Machine-learning estimates, not calculations

surrogate r2SCAN run on Ge, Mg_Ge–V_Ge pair in the -2 charge state, diamond-cubic finished: energy barrier for diffusion (excluding formation) = 1.31 eV
ML-estimated HSE06 run on diamond, O_C-W_C complex finished: binding energy (positive if they attract) (O_C(0) + W_C(+1) → O_C–W_C(+1)) = 4.58 eV